Machine-learning estimates, not calculations

cubic Y₂O₃, Li_Y-Mg_Y pair
functional: ML-predicted DFT-HSE06
remark: shallow levels aren't counted
ε(2−/−) − Ev: 1.82 eV

Cu2O (Pn-3m), As on Cu's site next to P on Cu's site
functional: ML-DFT-HSE06
remark: shallow levels aren't counted
ε(+/2+) − Ev: 0.87 eV

cubic GaSb, Hf_Ga-Te_Sb pair
functional: ML-estimated DFT-HSE06
remark: shallow levels aren't counted
ε(0/2+) − Ev: 0.56 eV

c-In₂O₃, Fe_In-S_O pair
functional: estimated DFT-HSE06
remark: shallow levels aren't counted
ε(2+/3+) − Ev: 1.11 eV

monoclinic ZrO₂, Si_Zr-Niᵢ pair
functional: estimated DFT-HSE06
remark: shallow levels aren't counted
ε(0/+) − Ev: 3.14 eV

molybdenite (MoS₂) (No. 194), Cl_S-S_Mo pair
functional: estimated DFT-HSE06
remark: shallow levels aren't counted
ε(0/+) − Ev: 0.32 eV

zircon (ZrSiO₄), Nb_Si-Mnᵢ pair
functional: ML-predicted DFT-HSE06
remark: shallow levels aren't counted
ε(2+/3+) − Ev: 2.58 eV

hexagonal La₂O₃, Al_La-C_O pair
functional: ML-predicted DFT-HSE06
remark: shallow levels aren't counted
ε(2−/−) − Ev: 3.65 eV

4H-SiC (P63mc), B on C's site next to interstitial K
functional: ML-predicted DFT-HSE06
remark: shallow levels aren't counted
ε(0/+) − Ev: 0.26 eV

monoclinic HfO₂, Al_Hf-Lu_Hf pair
functional: estimated DFT-HSE06
remark: shallow levels aren't counted
ε(2−/0) − Ev: 1.43 eV

Si-I, Pt_Si-Coᵢ pair
functional: ML-DFT-HSE06
remark: shallow levels aren't counted
ε(−/0) − Ev: 0.86 eV

rock-salt MgO, C_Mg-Hᵢ pair
functional: estimated DFT-HSE06
remark: shallow levels aren't counted
ε(−/+) − Ev: 4.64 eV

β-Ga₂O₃, P_Ga-Sn_Ga pair
functional: estimated DFT-HSE06
remark: shallow levels aren't counted
ε(+/3+) − Ev: 3.27 eV

α-quartz SiO₂ (No. 154), As_Si-Li_Si pair
functional: ML-estimated DFT-HSE06
remark: shallow levels aren't counted
ε(+/2+) − Ev: 0.43 eV

cubic diamond (C), Mg_C-Na_C pair
functional: ML-DFT-HSE06
remark: shallow levels aren't counted
ε(−/0) − Ev: 1.87 eV

α-CaF₂, In_Ca-N_F pair
functional: estimated DFT-HSE06
remark: shallow levels aren't counted
ε(0/+) − Ev: 2.85 eV

zinc-blende AlAs (F-43m), Zr on Al's site next to interstitial Al
functional: ML-predicted DFT-HSE06
remark: shallow levels aren't counted
ε(2+/4+) − Ev: 0.32 eV

bromellite (BeO), F_O-Y_Be pair
functional: ML-predicted DFT-HSE06
remark: shallow levels aren't counted
ε(2−/0) − Ev: 7.8 eV

zircon-type HfSiO₄, Lu_Hf-Ta_Hf pair
functional: ML-estimated DFT-HSE06
remark: shallow levels aren't counted
ε(4−/2−) − Ev: 6.89 eV

anatase (TiO₂), Li_Ti-Vac_O pair
functional: estimated DFT-HSE06
remark: shallow levels aren't counted
ε(+/2+) − Ev: 1.14 eV

CuAu-type In₀.₅Ga₀.₅As, Y_In-Nᵢ pair, ordered alloy phase
functional: surrogate DFT-HSE06
remark: shallow levels aren't counted
ε(0/+) − Ev: 0.26 eV

diamond-cubic Ge (No. 227), As_Ge-Kᵢ pair
functional: surrogate DFT-HSE06
remark: shallow levels aren't counted
ε(0/2+) − Ev: 0.56 eV

θ-Al₂O₃ (No. 12), Y_Al-Liᵢ pair
functional: ML-DFT-HSE06
remark: shallow levels aren't counted
ε(−/+) − Ev: 6.03 eV

wurtzite ZnO (P63mc), Si on Zn's site next to interstitial Fe
functional: estimated DFT-HSE06
remark: shallow levels aren't counted
ε(3+/4+) − Ev: 0.63 eV

alpha-quartz GeO₂, Ca_Ge-Si_Ge pair
functional: surrogate DFT-HSE06
remark: shallow levels aren't counted
ε(0/+) − Ev: 1.01 eV

zinc-blende Si₀.₅Ge₀.₅, Ru_Si-Vac_Si pair, ordered alloy phase
functional: ML-DFT-HSE06
remark: shallow levels aren't counted
ε(3−/2−) − Ev: 1.1 eV

zinc-blende GaAs, Na at an interstitial site complexed with vanadium at an interstitial site
functional: ML-estimated DFT-HSE06
remark: shallow levels aren't counted
ε(2+/3+) − Ev: 0.09 eV

indium gallium zinc oxide InGaZnO₄ (No. 10), Ti_Ga-Feᵢ pair, ordered alloy phase
functional: ML-predicted DFT-HSE06
remark: shallow levels aren't counted
ε(3+/4+) − Ev: 0.35 eV

β-Si3N4 (P63/m), Sn on Si's site next to Sn on Si's site
functional: ML-DFT-HSE06
remark: shallow levels aren't counted
ε(2−/0) − Ev: 4.11 eV

wurtzite AlN (P63mc), B on Al's site next to Ta on Al's site
functional: surrogate DFT-HSE06
remark: shallow levels aren't counted
ε(+/2+) − Ev: 3.52 eV

wurtzite GaN, Y_Ga-Cuᵢ pair
functional: ML-predicted DFT-HSE06
remark: shallow levels aren't counted
ε(+/2+) − Ev: 0.59 eV

BN (F-43m), Zr on B's site next to interstitial Cu
functional: estimated DFT-HSE06
remark: shallow levels aren't counted
ε(+/2+) − Ev: 3.45 eV